Rough figures, taken from calculations and perturbed at random.

The entry for monolayer MoSeTe stacked on monolayer WSTe records the approximate r²SCAN+rVV10 with HSE06 band edges CBO (MoSeTe − WSTe) as about -0.6 eV.
In approximate HSE06, the complex binding energy (positive = bound) for E_F at the CBM associated with the La_Hf–Ti_Hf center in ordered Hf0.5Zr0.5O2 (Pc, monoclinic, long-range-ordered alloy) is 0.03 eV.
If approximate r²SCAN+rVV10 is used for Pmc21 AlInN2(010) [wurtzite (10-10)] on P3221 SiO2(10-10), the resulting work of separation is 2.96 J/m2.
The work of separation W_sep without relaxation obtained with approximate r2SCAN for the a-HfSiO4–crystalline molybdenum interface, with 7 interfacial O atoms per nm² (remark: a learned potential made the glass) is about 0.75 J/m2.
Using approximate r²SCAN+rVV10 with HSE06 band edges, we find that the CBO (GaS − GeSe) for GaS on GeSe is about -0.18 eV.
For the La_Zr–Va_O center in zircon-type ZrSiO4, approximate HSE06 gives the complex binding energy (positive = bound) for Fermi level at the host's own trapped electron's level as about -0.02 eV.
As for the O_i defect in monoclinic zirconia (P2_1/c, monoclinic), the metastable (2+/+) defect level above the top of the valence band with approximate HSE06 comes out at about 1.14 eV.
Evaluating the CBO (Si − NbO2) for the silicon(111) [Fd-3m]/niobium dioxide (101) [I4_1/a] interface with approximate r²SCAN+rVV10 with HSE06 band edges gives 0.56 eV.
Going by approximate r2SCAN, the migration barrier in all three dimensions for Ag migration by the vacancy mechanism in NiSi (Pnma, orthorhombic, on Ni's site, paired with a vacancy of Ni) should be 2.4 eV.
Based on approximate r²SCAN+rVV10 with HSE06 band edges, the CBO (PbZrO3 − ZnGa2O4) for the lead zirconate (001) [Pbam]/zinc gallate (100) [Fd-3m] interface is estimated at about 1.50 eV.
What does approximate HSE06 give for the complex binding energy (positive = bound) for Va_N⁻ + Va_Si²⁻ → (Va_N–Va_Si)³⁻ of the Va_N–Va_Si center in beta-silicon nitride (P6_3/m, hexagonal) (remark: v_Si can rearrange into a lower defect)? about 5.4 eV.
We consider ZrSe2 on In2Se3-oct (remark: this method failed a lab check: barrier for holes), for which the approximate r²SCAN+rVV10 with HSE06 band edges VBO (In2Se3-oct − ZrSe2) is -1.1 eV.
